Calculated results with some random noise added

According to approximate HSE06 hybrid DFT, Sb on Si's site next to interstitial F in diamond cubic Si [Fd-3m] has a binding energy (positive if they attract) (Sb_Si(+1) + F_i(-1) → Sb_Si–F_i(0)) of 0.57 eV. According to approximate HSE06 hybrid DFT, the (C_{O} + C_{Al}) complex in alpha-Al2O3 [R-3c] (remark: a level of C_Al–C_O may be missing) has a binding energy (positive if they attract) (between neutral defects) of 5.07 eV. At the approximate HSE06 hybrid DFT level, the (Be_{i} + As_{N}) complex in wurtzite GaN [P63mc] shows a binding energy (positive if they attract) (Fermi level at the valence band's top) of -0.14 eV. At the approximate HSE06 hybrid DFT level, the (V_{O} + Sn_{Ga}) complex in β-Ga2O3 [C2/m] (remark: Sn_Ga–v_O(+3) has rearranged away from the named sites) shows a binding energy (positive if they attract) (Sn_Ga(+1) + v_O(+2) → Sn_Ga–v_O(+3)) of -0.65 eV. According to approximate HSE06 hybrid DFT, the (V_{B} + Si_{B}) complex in h-BN (remark: v_B can rearrange into a lower defect) has a binding energy (positive if they attract) (Si_B(+1) + v_B(-1) → Si_B–v_B(0)) of 1.99 eV. According to approximate HSE06 hybrid DFT, the (Sn_{Zn} + In_{Zn}) complex in wurtzite ZnO [P63mc] has a binding energy (positive if they attract) (between neutral defects) of 0.16 eV. At the approximate HSE06 hybrid DFT level, As on Si's site next to Mg on Si's site in 4H-SiC [P63mc] shows a binding energy (positive if they attract) (between neutral defects) of 3.13 eV. According to approximate HSE06 hybrid DFT, the (O_{i} + O_{i}) complex in InGaZnO4 [P2/m] (ordered arrangement of the alloy atoms) has a binding energy (positive if they attract) (O_i(-2) + O_i(0) → O_i–O_i(-2)) of 0.38 eV.